Rough figures, taken from calculations and perturbed at random

Calculations on a complex of substitutional Si on the Al site and one N atom in place of a host O atom at nearest-neighbour separation in alpha-Al2O3 with approximate HSE06 (remark: N_O–Si_Al(+4) may not be converged) yield a fixed-charge binding energy (q = +4) of -1.19 eV.

Calculations on Ti in place of one Hf atom beside substitutional Al on the Hf sublattice in monoclinic HfO2 with approximate HSE06 yield a -1/-2 level, VBM-referenced of 3.71 eV.